Output of a DFT surrogate (not calculations)

* Ba₃Sr₁₀Ca₅As₁₂ (Ibam): ML-HSE sub-bandgap reflectance 0.21
* VSbO5 (Cm): ML-r2SCAN+U+rVV10 and HSE06 sub-bandgap reflectance 0.11